crystal; symmetry; case; functional; remark; result
Cs6Rb2HfIrO8; Pc, no. 7; -; ML-r2SCAN; -; average LTC at 300 K excluding isotope scattering, from r2SCAN Boltzmann transport calculations 0.6 W m-1 K-1
SrSc2Ge2O8; P2_1/c, no. 14; Al-on-Ge substitution; ML-r²SCAN with HSE06 band edges; further charges may be stable; acceptor ionization energy (0/-) 1.5 eV
TmSc5N6; C2/m, no. 12; T = 300 K; ML-r2SCAN; -; isotopically pure lattice thermal conductivity 16 W m-1 K-1
largely disordered MoSr on top of ZrO2, with 4.5 interfacial O atoms per nm²; -; -; ML-r2SCAN; a learned potential made the glass; work of adhesion Wad for rigid separation 3.3 J/m^2
Ba2CuTeO6(111) slab; P-1, no. 2; from the bulk band edges; ML-HSE06; -; ionization potential (IP) 5.4 eV
MgAg4Al6; P-6m2; -; ML-r2SCAN; -; Drude plasma energy ħΩ_p 5.2 eV
Lu3Ru on top of HfO2; -; -; ML-r2SCAN; "a learned potential made the glass; this method failed a lab check"; effective workfunction Φ_eff 3.3 eV
Ba23Sr8LaO32; P4/mmm, no. 123; -; ML-r2SCAN; -; estimated band gap Eg 0.0 eV
KNbO3; R3c, no. 161; neutral O vacancy, O-rich regime; ML-r2SCAN; -; energy of formation 5.7 eV
Fm-3m K2SiF6(111) on Pnma SrZnO2(001); -; -; ML-r²SCAN+rVV10; this method failed a lab check; work of separation 0.5 J/m^2
1L-MoS2/ZrSiSe interface; -; -; ML-r²SCAN+rVV10 with HSE06 band edges; this method failed a lab check; ΦBn 0.8 eV
P4/nmm LaSF(001) on P4/nmm SrHCl(001); -; -; ML-r²SCAN+rVV10; this method failed a lab check; work of separation 0.6 J/m^2
KLaRuH6; F-43m; -; ML-r2SCAN; -; valence-band hole effective mass 23 mₑ
RbGa6Ge; P-3m1, no. 164; -; ML-r²SCAN, quasi-harmonic to first order; -; mean linear thermal expansion coefficient at 300 K from r2SCAN 17 10⁻⁶/K
film of Re (0001) on bismite-structured Bi2O3 (010); -; -; ML-r²SCAN+rVV10 with HSE06 band edges; -; ΦBn 1.1 eV
interface between ZrAg and diamond (111); -; -; ML-r2SCAN; -; interfacial energy per unit area (γ_int) 2.3 J/m^2
MgHg2Cd2Te5; R3m; Fe on Mg's site; ML-HSE06; further charges may be stable; ε(+/0) − Ev 0.1 eV
Mg3MoO6; Pc, no. 7; -; ML-r²SCAN+rVV10; -; estimated band gap Eg 2.7 eV
Mg3Si5; P-62m; (21-31) surface; ML-r2SCAN; -; work function φ 4.0 eV
Y3Sc3Bi2S12; R-3c; -; ML-r²SCAN+rVV10; -; valence-band hole effective mass 0.9 mₑ
CaMgSe2; Cmcm, no. 63; -; ML-r²SCAN and r²SCAN+rVV10; -; electronic part of the relative permittivity (εel) 5.0
K2SiB4O9(001) slab; C2, no. 5; -; ML-r2SCAN; -; γ_surf 0.5 J/m^2
GdSc3O6; Cmcm, no. 63; -; ML-GW (G₀W₀@r²SCAN); -; estimated band gap Eg 5.4 eV
CaCoOS; Cmcm; neutral S vacancy, S-rich; ML-r2SCAN; -; energy of formation 3.9 eV